Estimated by a model fitted to DFT

With estimated r²SCAN+rVV10, we obtain for the P63/mmc Os(0001)/P42/n Ag4SiO4(110) interface (remark: this method failed a lab check: work of separation) a work of separation of 2.25 J/m².
Calculations on Pm-3m PbTiO3(100) on Fm-3m PbSe(100) with estimated r²SCAN+rVV10 yield a work of separation of 0.61 J/m².
Calculations on P63/mmc Ru(10-10) on I4/mmm Ba2ZnN2(101) with estimated r²SCAN+rVV10 (remark: this method failed a lab check: work of separation) yield a work of separation of 1.59 J/m².
Calculations on the Im-3m Na(110)/P63/mcm Zr5Al3C(10-11) interface with estimated r²SCAN+rVV10 yield a work of separation of 1.15 J/m².
With estimated r²SCAN+rVV10, we obtain for the P6222 NbSi2(10-10)/P-6m2 GaSe(0001) interface (remark: this method failed a lab check: work of separation) a work of separation of 0.74 J/m².
Calculations on the Fd-3m YRh2(110)/P6/mmm AlB2(0001) interface with estimated r²SCAN+rVV10 yield a work of separation of 4.44 J/m².
With estimated r²SCAN+rVV10, we obtain for the Im-3m Cs(100)/Pm-3m CsHgF3(100) interface (remark: this method failed a lab check: work of separation) a work of separation of 2.26 J/m².
Calculations on the I41/amd LuVO4(110)/R-3 CaSnF6(01-12) interface with estimated r²SCAN+rVV10 yield a work of separation of 0.79 J/m².
Calculations on the P63/mmc TaS2(0001)/P63/mmc Ru2B3(10-10) interface with estimated r²SCAN+rVV10 yield a work of separation of 2.04 J/m².
With estimated r²SCAN+rVV10, we obtain for the C2/m TiO(001)/I41md NbAs(001) interface a work of separation of 2.95 J/m².
With estimated r²SCAN+rVV10, we obtain for the I4/mmm NbGa3(001)/P42/mnm GeO2(100) interface (remark: this method failed a lab check: work of separation) a work of separation of 1.28 J/m².
With estimated r²SCAN+rVV10, we obtain for P21/c MoO2(010) on Im-3m Fe(100) a work of separation of 2.23 J/m².
Calculations on the P4132 Mo3Al2C(100)/Fm-3m Co2MnSn(100) interface with estimated r²SCAN+rVV10 yield a work of separation of 4.91 J/m².
Calculations on Re(0001)/YB6(111) (calcium hexaboride structure) with estimated r²SCAN+rVV10 (remark: this method has passed no lab check, and failed one on pairs that react) yield a work of separation of 3.39 J/m².
With estimated r²SCAN+rVV10, we obtain for the I4/mmm In(110)/Fm-3m Pt(110) interface a work of separation of 3.83 J/m².
Calculations on the Pbcn Rh2S3(001)/Pnma LaYO3(100) interface with estimated r²SCAN+rVV10 yield a work of separation of 1.55 J/m².
Calculations on P-6m2 ZrTe(11-20) on Imm2 Cu2GeTe3(010) with estimated r²SCAN+rVV10 yield a work of separation of 1.01 J/m².
With estimated r²SCAN+rVV10, we obtain for I-42d CuGaS2(110) on Fd-3m Ca2Ta2O7(110) a work of separation of 0.73 J/m².
With estimated r²SCAN+rVV10, we obtain for Pm-3m LaSn3(110) on P41212 SiO2(100) (remark: this method failed a lab check: work of separation) a work of separation of 2.54 J/m².
Calculations on the P-3m1 Ni2In3(01-11)/Fm-3m Cu(100) interface with estimated r²SCAN+rVV10 yield a work of separation of 2.29 J/m².
With estimated r²SCAN+rVV10, we obtain for Fm-3m Xe(111) on F-43m ZnTe(111)B a work of separation of 0.17 J/m².
Calculations on the Pm-3m TbMg(100)/C2/m ZnV2O6(201) interface with estimated r²SCAN+rVV10 (remark: this method failed a lab check: work of separation) yield a work of separation of 3.71 J/m².
With estimated r²SCAN+rVV10, we obtain for the Pm-3m NbIr3(110)/I41/a BaWO4(001) interface (remark: this method failed a lab check: work of separation) a work of separation of 1.18 J/m².
With estimated r²SCAN+rVV10, we obtain for the Pmn21 WTe2(001)/P6/mmm LaCu2(10-11) interface a work of separation of 1.12 J/m².
With estimated r²SCAN+rVV10, we obtain for Fm-3m ZrB12(111) on I4/mmm MoSi2(110) a work of separation of 4.03 J/m².
With estimated r²SCAN+rVV10, we obtain for the P21/c Pt5Se4(001)/P6422 TaSi2(10-10) interface a work of separation of 2.57 J/m².
With estimated r²SCAN+rVV10, we obtain for the I4/mcm Zr2Ni(101)/P63/mmc Tb(10-11) interface a work of separation of 2.7 J/m².
Calculations on the Pnma TcP3(100)/Pnma BaCu2S2(100) interface with estimated r²SCAN+rVV10 yield a work of separation of 1.41 J/m².
With estimated r²SCAN+rVV10, we obtain for P21/m ZrS3(001) on I41/a SrMoO4(001) a work of separation of 0.26 J/m².
Calculations on the I4/mmm ZrAl3(001)/Pm-3m YMg(100) interface with estimated r²SCAN+rVV10 yield a work of separation of 2.69 J/m².
Calculations on the Fm-3m Co2MnSi(110)/R-3m CuAlO2(01-12) interface with estimated r²SCAN+rVV10 (remark: this method failed a lab check: work of separation) yield a work of separation of 1.23 J/m².
Calculations on the F-43m ScPtSb(110)/Pnma La2TiO5(001) interface with estimated r²SCAN+rVV10 yield a work of separation of 1.48 J/m².